Machine-learning estimates, not calculations

Q: What does surrogate HSE06 give for Na in place of one Ga atom next to a V_N vacancy in hexagonal GaN?
A: The energy lowering upon pairing, Na_Ga(-2) + v_N(+1) → Na_Ga–v_N(-1) is 2.09 eV.

Q: What does ML-HSE06 give for the 1NN complex of Mg substituting for Ga with the Lu_Ga substitutional defect in β-Ga2O3?
A: The binding energy (positive if they attract) (Lu_Ga(0) + Mg_Ga(0) → Lu_Ga–Mg_Ga(0)) is 0.1 eV.

Task: estimate the surrogate HSE06 result for the Ni_Y substitutional defect with one Li atom in place of a host Y atom as its nearest neighbour in bixbyite Y2O3.
Answer: complex binding energy, Li_Y(-2) + Ni_Y(-1) → Li_Y–Ni_Y(-3) -0.14 eV

Q: What does ML-HSE06 give for a single Al interstitial in the first coordination shell of substitutional Li on the Al site in wurtzite AlN?
A: The association energy for Li_Al(-2) + Al_i(+2) → Li_Al–Al_i(0) is 3.74 eV.

Q: What does estimated HSE06 give for a Mn_Ge substitution beside C on the O site in rutile GeO2?
A: The binding energy (positive if they attract) (between neutral defects) is 0.81 eV.

Q: What does surrogate HSE06 hybrid DFT give for a fluorine interstitial defect next to a vanadium interstitial defect in copper(I) oxide (Pn-3m)?
A: The binding energy Eb ((F_{i}-vanadium_{i})^{0} formed from F_{i}^{-} + vanadium_{i}^{+}, > 0 is attractive) is 1.04 eV.

Task: estimate the ML-HSE06 result for B in place of one Zn atom paired with Ge replacing a Zn atom in zinc-blende ZnSe (F-43m).
Answer: neutral binding energy 0.4 eV

Q: What does ML-estimated HSE06 give for the first-neighbour pair formed by a single Ge atom replacing Zr and Ga occupying one O site in monoclinic ZrO2?
A: The energy lowering upon pairing, Ga_O(+1) + Ge_Zr(0) → Ga_O–Ge_Zr(+1) is 2.24 eV.

Q: What does ML-predicted HSE06 give for the B_Sn-Si_Sn pair in rutile SnO2?
A: The binding energy associated with B_Sn(-1) + Si_Sn(0) → B_Sn–Si_Sn(-1) is 0.25 eV.

Q: What does estimated HSE06 give for the Si_Zn-C_i pair in zincite (ZnO)?
A: The binding energy (positive if they attract) (Si_Zn(+2) + C_i(+1) → Si_Zn–C_i(+3)) is -0.98 eV.

Task: estimate the ML-estimated HSE06 result for B on Si's site next to Fe on Si's site in β-Si3N4.
Answer: neutral complex dissociation energy 0.59 eV

Q: What does ML-estimated HSE06 give for a complex of Si in place of one O atom and Ti at a Zn site in crystalline InGaZnO4, with Ga and Zn ordered in rows?
A: The energy gain upon Si_O(-2) + Ti_Zn(+2) → Si_O–Ti_Zn(0) is 2.04 eV.

Q: What does estimated HSE06 give for C replacing an Al atom paired with interstitial O in θ-Al2O3?
A: The binding energy (positive if they attract) (C_Al(+1) + O_i(+1) → C_Al–O_i(+2)) is 0.91 eV.

Task: estimate the ML-estimated HSE06 result for a complex of interstitial F and an extra, interstitial N atom in 3C-GaP.
Answer: binding energy (positive if they attract) (F_i(-1) + N_i(-1) → F_i–N_i(-2)) 0.1 eV

Task: estimate the surrogate HSE06 result for Zn on the La sublattice in the first coordination shell of one Sn atom in place of a host Al atom in rhombohedral LaAlO3.
Answer: charge-conserving binding energy for Sn_Al(+1) + Zn_La(-1) → Sn_Al–Zn_La(0) 0.45 eV

Q: What does ML-HSE06 give for the Fe_W-K_i pair in 2H-WS2 (P63/mmc)?
A: The binding energy (positive if they attract) (Fe_W(0) + K_i(+1) → Fe_W–K_i(+1)) is 0.13 eV.